{"formula": "Th2CoSi3", "sg": "Fmmm", "case": "(015) surface", "xc": "ML-r2SCAN meta-GGA", "work function φ [eV]": 3.63}
{"formula": "BaSi", "sg": "P-1, #2", "xc": "ML-r2SCAN meta-GGA", "ρ(300 K) [μΩ cm]": 92}
{"formula": "La2Y4Pu3Tl9Te18", "sg": "C2/m", "case": "at 300 K", "xc": "ML-r2SCAN meta-GGA", "isotopically pure lattice thermal conductivity [W m-1 K-1]": 0.58}
{"formula": "SrPbMgMoO6", "sg": "I-4, #82", "case": "(121) surface", "xc": "ML-r2SCAN meta-GGA", "ionization energy [eV]": 6.04}
{"formula": "Ca3MgO4", "sg": "Pmmm, #47", "case": "(001) surface", "xc": "ML-r2SCAN meta-GGA", "surface energy σ [J m⁻²]": 0.77}
{"formula": "Zn solute in Mo at 900 K", "xc": "ML-r2SCAN meta-GGA", "free energy of solute segregation to grain boundaries [eV]": -0.54}
{"formula": "La2IrAs3", "sg": "P6/mmm", "case": "neutral La vacancy, La-rich", "xc": "ML-r2SCAN+rVV10", "ΔE_f [eV]": 5.36}
{"formula": "TlAg(MoO4)2", "sg": "C2/m, #12", "xc": "ML-HSE06 hybrid DFT", "estimated E_gap [eV]": 3.06}